Estimates from a network trained on simulations for materials that may not exist.

ML-r2SCAN gives Ti9ErGe3H26 (space group #64) a Young's modulus of 144 GPa.